Machine-learning estimates, not calculations

## monoclinic HfO2, N_O substitutional defect with interstitial N as its nearest neighbour
estimated HSE06 results
Fermi-level-dependent binding energy at mid-gap: 0.93 eV